Values estimated by a neural network for possibly hypothetical materials (not calculations).

NaF(100) [Fm-3m]/Pd2Ge(10-10) [P-62m]
functional: ML-r2SCAN+rVV10
remark: this method failed a lab check
interfacial work of separation: 0.49 J/m^2

Sn(100) [I4_1/amd]/Ca3SnO(110) [Pm-3m]
functional: ML-r2SCAN+rVV10
remark: this method failed a lab check
interfacial work of separation: 1.13 J/m^2